Properties predicted by machine learning for real and hypothetical materials (not simulated directly).

ML-r²SCAN run on Ga2Au2MgSr (No. 164) finished: ε_2 at 3 eV excluding the intraband (Drude) term = 11.3
ML-r²SCAN run on InTi4GeN2 (No. 187) finished: ε_2 at 3 eV excluding the intraband (Drude) term = 12.7